Values estimated by a neural network for known or invented materials (not calculations)

Formula; Space group; Theory; Valence-band spin splitting [meV]
AlAsSe; No. 11; ML-r²SCAN with spin–orbit coupling; 0.00
NaCaP; No. 129; ML-r²SCAN with spin–orbit coupling; 0.00